ML-r2SCAN meta-GGA gives KRbZnSn (Ama2, #40) an energy of formation of -0.21 eV per atom.

ML-RPBE gives Nb5Mo4Mn(100) (P4/mmm, #123) an adsorption energy of OH by RPBE of -1.57 eV.

ML-HSE06 hybrid DFT predicts that Mn2Tl8Cr4Mo9O52 (P21, #4) has a predicted band gap of 2.18 eV.

ML-HSE06 hybrid DFT gives PdSnS4(101) (P2/m, #10) (from the bulk band edges) an ionization potential of 6.46 eV.

ML-r2SCAN with HSE06 band edges predicts that ZnO(10-10) covered by RuB2 (remark: this method failed a lab check) has an electron barrier of -0.21 eV.

ML-r2SCAN with HSE06 band edges predicts that the point defect N_O in Ca2SiO4 (calcium orthosilicate) (P21/c, #14) (remark: further charges may be stable) has a transition level above valence band (+1/0) of 1.57 eV.

ML-r2SCAN+rVV10 gives amorphous Si–Al–Ca–O–N (20.5 at.% Si, 15.5 at.% Al, 5.9 at.% Ca, 34.3 at.% O and 23.8 at.% N) (remark: a learned potential made the glass) a density of 2.91 g/cm³.

ML-HSE06 hybrid DFT gives MgAl2Se4 (I-42m, #121) a predicted band gap of 3.05 eV.